Estimates, from a fitted model

For each compound: ML-estimated Debye temperature θ_D [K]; ML-estimated volume modulus [GPa]; ML-estimated highest phonon frequency [cm^-1]; ML-estimated total thermal conductivity [W m⁻¹ K⁻¹]; ML-estimated Young's modulus [GPa]
NdRh2P2 = 361 153 414 16.2 210
LuHg₂ = 175 78 124 23.8 90
Cr₀.₇In₀.₃SiTe₃ = 202 33.8 512 0.78 42
SiPFe₂ = 611 179 474 11.0 290
LiP₄ = 373 31.2 551 5.5 56
Cr₀.₁Fe₀.₉ = 447 143 313 25.8 200
Re₀.₆₃Mo₀.₃₇ = 375 329 222 22.1 350
ZrCoSi = 453 167 401 8.1 260